radium titanium oxide (RaTi5O11) (P21/m) was studied in ML-r²SCAN+U and HSE06, where its ε(0) equals 40.8.